# Output of a DFT surrogate for possibly hypothetical materials (not first-principles results)

## FeRu₇ (Fmmm), one ruthenium and one iron atom with their lattice sites swapped, charge: 0
ML-r2SCAN results
swap energy ΔE_swap for two nearby atoms: -0.20 eV

## BiVF₇ (P2₁/c), one vanadium and one bismuth atom with their lattice sites swapped, charge: 0
ML-r2SCAN+U results
swap energy ΔE_swap for two nearby atoms: 2.15 eV

## MgPdAg₂ (P4/mmm), one palladium and one silver atom with their lattice sites swapped, charge: 0
ML-r2SCAN results
swap energy ΔE_swap for two nearby atoms: 0.37 eV

## ordered ThMg₀.₅Zn₂.₅ (Cmcm), one magnesium and one zinc atom with their lattice sites swapped, charge: 0
ML-r2SCAN results
swap energy ΔE_swap for two nearby atoms: 0.15 eV

## strontium orthoborate (R3̄c), one strontium and one boron atom with their lattice sites swapped, charge: 0
ML-r2SCAN results
swap energy ΔE_swap for two nearby atoms: 4.70 eV

## CeMnSi₂ (Cmcm), one manganese and one silicon atom with their lattice sites swapped, charge: 0
ML-r2SCAN results
swap energy ΔE_swap for two nearby atoms: 1.54 eV

## Be₄PtO₆ (R3̄c), one beryllium and one platinum atom with their lattice sites swapped, charge: 0
ML-r2SCAN results
swap energy ΔE_swap for two nearby atoms: 2.40 eV

## VFe (Cmmm), one iron and one vanadium atom with their lattice sites swapped, charge: 0
ML-r2SCAN results
swap energy ΔE_swap for two nearby atoms: 0.42 eV

## NiFeSn₂O₆ (P1), one iron and one nickel atom with their lattice sites swapped, charge: 0
ML-r2SCAN+U results
swap energy ΔE_swap for two nearby atoms: 0.13 eV

## YNb₃S₆ (P6₃22), one yttrium and one niobium atom with their lattice sites swapped, charge: 0
ML-r2SCAN results
swap energy ΔE_swap for two nearby atoms: 4.20 eV

## BaCaTa2O7 (Immm), Ba and Ca on each other's sites, charge: 0
ML-r2SCAN results
swap energy ΔE_swap for two nearby atoms: 1.13 eV

## AcInO3 (P63cm), In and Ac on each other's sites, charge: 0
ML-r2SCAN results
swap energy ΔE_swap for two nearby atoms: 1.62 eV

## Ca₃Rh₂Cu (P4/mmm), one copper and one calcium atom with their lattice sites swapped, charge: 0
ML-r2SCAN results
swap energy ΔE_swap for two nearby atoms: 1.85 eV

## strontium pyroantimonate (I4̄), one strontium and one antimony atom with their lattice sites swapped, charge: 0
ML-r2SCAN results
swap energy ΔE_swap for two nearby atoms: 4.32 eV

## BaCe₂ZnN₄ (Cmcm), one zinc and one barium atom with their lattice sites swapped, charge: 0
ML-r2SCAN results
swap energy ΔE_swap for two nearby atoms: 4.00 eV

## NaZnHSe (R3̄m), one sodium and one selenium atom with their lattice sites swapped, charge: 0
ML-r2SCAN+rVV10 results
swap energy ΔE_swap for two nearby atoms: 4.15 eV